Formula, Space group, System, Method, IP [eV]
RbScW2O8 (rubidium scandium double tungstate), P-3m1, (0001) facet, ML-DFT (r2SCAN), 6.83